A fitted model's guesses for known or invented materials (not simulated directly):

amorphous Zr58Nb29Si13 oxide | ML-r2SCAN with HSE06's shift (remark: a learned potential made the glass; this method failed a lab check) | estimated Tauc gap: 4.47 eV
ThTaGe<sub>2</sub> in Pnma, no. 62, (001) facet | ML-DFT (r2SCAN) | work function: 3.90 eV
Hg<sub>2</sub>Cd<sub>3</sub>Se<sub>5</sub> in I-4m2, no. 119, (001) facet | ML-r2SCAN+rVV10 | ionization potential: 5.74 eV
amorphous As<sub>34</sub>Ga<sub>32</sub>Si<sub>7</sub>Se<sub>27</sub> | ML-r2SCAN+D3 (remark: a learned potential made the glass) | formation energy: -0.33 eV/atom
Ca6Co5O15 in C2, at 300 K | ML-r2SCAN+U | isotopically pure lattice thermal conductivity: 6.4 W/(m K)
ReSi/AlGaN<sub>2</sub> (000-1) interface | ML-DFT (r2SCAN) | interface energy: 1.25 J/m²
amorphous Ge<sub>51</sub>Se<sub>32</sub>In<sub>17</sub> | ML-r2SCAN+rVV10 (remark: a learned potential made the glass) | Young's modulus: 48.3 GPa
Co(0001) on LiGaO2(100) (β-NaFeO2 structure) | ML-r2SCAN+rVV10 with HSE06 band edges | electron barrier: 1.72 eV
InCoNi3F13 in P-6 | ML-r2SCAN+U | mean electron effective mass: 15.6 electron masses
Mn2ZrBi in Cmcm, (110) surface | ML-DFT (r2SCAN) | work function: 3.92 eV
Li<sub>2</sub>SiH<sub>6</sub> in P4<sub>2</sub>/mnm, no. 136 | ML-DFT (r2SCAN) | mean electron effective mass: 0.45 electron masses
Sc<sub>10</sub>Si<sub>5</sub>Se<sub>3</sub>S<sub>2</sub> in C2/m, no. 12 | ML-DFT (r2SCAN) | plasma frequency: 2.76 eV
Ag<sub>2</sub>GeSe<sub>4</sub>S in Cmc2<sub>1</sub>, no. 36, (100) facet, from the bulk band edges | ML-r2SCAN+rVV10 | ionization potential: 5.38 eV
P-3m1 Sm<sub>2</sub>O<sub>2</sub>S (01-11) covered by P4/nmm TmOI (001) | ML-r2SCAN+rVV10 with HSE06 band edges (remark: 4f levels left out) | valence offset (film less substrate): -0.96 eV
amorphous 73.4SiO<sub>2</sub>–16.5B<sub>2</sub>O<sub>3</sub>–10.1Al<sub>2</sub>O<sub>3</sub> (mol%) | ML-r2SCAN+rVV10 (remark: a learned potential made the glass) | Young's modulus: 57 GPa
Co<sub>19</sub>Cu<sub>42</sub>Pd<sub>19</sub> in Cm, no. 8, (40-1) facet | ML-RPBE | surface energy: 1.34 J/m²
Ba3MgON2 in P4/mmm | ML-hybrid DFT (HSE06) | estimated band gap: 0.83 eV
Rh3Tl2S2 in R-3m | ML-r2SCAN+rVV10 | formation energy: -0.43 eV per atom
Nb<sub>3</sub>Sb<sub>2</sub>Te<sub>5</sub> in I-43m, no. 217, lithium interstitial (Li<sub>i</sub>) | ML-r2SCAN with HSE06 band edges (remark: further charges may be stable) | transition level above valence band (+1/0): 1.28 eV
Sr2HoSi3Pd8 in Imm2 | ML-DFT (r2SCAN) (remark: 4f levels left out) | estimated band gap: 0.00 eV
Ca<sub>3</sub>Mg<sub>2</sub>Te<sub>7</sub>Pb<sub>3</sub> in P2<sub>1</sub>, no. 4 | ML-r2SCAN+rVV10 | formation energy: -1.13 eV per atom
Sr2CaSnTe4 in Pmn21 | ML-r2SCAN+rVV10 | mean electron effective mass: 0.37 electron masses
amorphous Sn<sub>27</sub>Si<sub>12</sub>Se<sub>61</sub> | ML-r2SCAN+rVV10 (remark: a learned potential made the glass) | Young's modulus: 19.2 GPa
La<sub>3</sub>Al/Al<sub>2</sub>O<sub>3</sub> interface, interfacial oxygen 7 nm⁻² | ML-DFT (r2SCAN) (remark: a learned potential made the glass; this method failed a lab check) | effective work function: 3.17 eV
I4/mcm AgAuF<sub>4</sub> (100) on a F-43m BAs (110) substrate, fit 3 | ML-r2SCAN+rVV10 (remark: this method failed a lab check) | work of separation: 2.19 J/m²
amorphous B<sub>74</sub>Si<sub>17</sub>O<sub>9</sub> (1.854 g/cc) | ML-r2SCAN+rVV10 (remark: a learned potential made the glass) | Young's modulus: 126 GPa
CsClO3 in R3m | ML-DFT (r2SCAN) | mean electron effective mass: 1.48 electron masses
ScMg2Zn in Pmma, (301) surface | ML-DFT (r2SCAN) | surface energy: 1.09 J/m²
ScCrC in P-3m1, no. 164, (0001) facet | ML-r2SCAN+rVV10 | work function: 3.95 eV
amorphous Sb<sub>42</sub>Si<sub>10</sub>Se<sub>48</sub> | ML-r2SCAN+rVV10 (remark: a learned potential made the glass) | formation energy: -0.16 eV/atom
NbN/AlSb (001) interface | ML-DFT (r2SCAN) | interface energy: -0.04 J/m²
Ca<sub>3</sub>MgFeCu<sub>10</sub> in I4<sub>1</sub>/acd, no. 142, Fe_Cu–Cu_Fe double antisite, charge: 0 | ML-DFT (r2SCAN) | energy to exchange two nearby atoms: 0.05 eV